Estimates, from a fitted model

Table. ML-estimated total thermal conductivity [W/(m K)].
N₂NaSb | 12.3
P₃S | 7.3
Bi₀.₀₁Sr₁.₉₉Ta₂O₇ | 1.72
Ba₀.₂Pd₀.₈F₂ | 1.94
K₂Pd₃S₄ | 2.24
Mg2SiSnAs4 | 4.47
H₄O₆SSr | 1.04
MgSe₆Ta₃ (P6₃22) | 1.94
OsF4 | 3.14
O₄RuTa | 7.3
Al₅O₁₂Sb₃ (Ia-3d) | 5.6
BaMgSb₂Sr (Cmc2₁) | 0.96
P₇Re₃ (Im-3m) | 15.3
F₄NaNi | 2.85
HgCo2S3 | 2.33
Sr0.95Ca0.05SnO3 | 3.77
NaO₆Si₂Yb | 5.1
MnFeZr | 9.8
Ag₉S₅Tl | 0.219
NaNdHgS3 | 0.87
HfPTi | 20.3
Eu₃S₆Tb₂ | 1.76
GeLa₂Li₂O₁₂Ti₃ | 1.64
Ga₂LiNaSe₄ | 2.17